Provenance: each value below was estimated by a machine-learned model emulating the named method, and none was calculated or measured. Some random noise has been added.

With estimated HSE06, the Eb (> 0 is attractive) for neutral pair from neutral constituents for P on Si's site next to Zr on Si's site in diamond cubic Si (Fd-3m) is 1.5 eV.
If estimated HSE06 is used for carbon at a substitutional site adjacent to boron at a substitutional site in germanium, the resulting pair binding energy for neutral pair from neutral constituents (positive means attraction) is about -0.86 eV.
For reference, the estimated HSE06 association energy (energy cost of separating the pair) for neutral defects for Cd on Si's site next to interstitial Ru in zinc-blende SiGe (F-43m, an ordered alloy) is 1.6 eV.
Density functional theory with estimated HSE06 puts the pair binding energy (neutral pair from neutral constituents, energy cost of separating the pair) for the Mn-F pair (Mn(Ge)–F(i)) in zinc blende Si0.5Ge0.5 (ordered arrangement of the alloy atoms) at 1.5 eV.
Checked the estimated HSE06 complex binding energy (neutral pair from neutral constituents, energy cost of separating the pair) for the P–Sn complex (P<sub>Ge</sub>–Sn<sub>Si</sub>) in zinc blende SiGe (alloy in an ordered configuration) and got 0.6 eV.
Modelling a substitutional sulfur dopant next to the nickel interstitial in diamond-cubic Ge with estimated HSE06, one finds that the pair binding energy for neutral defects (positive = bound) is 1.2 eV.
Note on a substitutional vanadium impurity at the germanium site next to a substitutional chromium impurity at the silicon site in zinc-blende SiGe (F-43m, cubic, an ordered alloy): pair binding energy (neutral defects, isolated defects minus complex) with estimated HSE06 is 3.1 eV.
